ML-r2SCAN meta-GGA gives Zr2Ni2Ca [P42/mnm] a 550 nm reflectance of 52.1 %.
ML-r2SCAN+rVV10 gives amorphous 40.9B$_2$O$_3$·42.5HfO$_2$·16.5Y$_2$O$_3$ (remark: a learned potential made the glass) a mean cationic coordination number ⟨CN⟩ of 4.91.
ML-HSE06+SOC gives the In$_{0.1875}$Al$_{0.1875}$Ga$_{0.625}$N/In$_x$Ga$_{1-x}$N (x = 0.1875) interface (substrate: GaN(0001)) a predicted band gap E$_g$ of In$_{0.1875}$Ga$_{0.8125}$N of 2.42 eV.
ML-r2SCAN meta-GGA gives SnAgVO4 [Pnma] a stiffness coefficient c$_{66}$ of 32.0 GPa.
ML-r2SCAN meta-GGA predicts that Ba2Pd4AuGe3 [P-4m2] has a cohesive energy (E$_{coh}$) of 4.19 eV atom⁻¹.
ML-HSE06 hybrid DFT predicts that NaSr3NbO6 [R-3c] has a linear birefringence of 0.025.
ML-r2SCAN meta-GGA gives ordered In$_{0.875}$Al$_{0.125}$P [P2/c] (at 300 K) a phononic thermal diffusivity of 13.5 mm²/s.
ML-r2SCAN meta-GGA gives Pd$_6$Zr$_5$Ga [Immm] an imaginary part of the dielectric constant due to interband transitions at 0.75 eV of 64.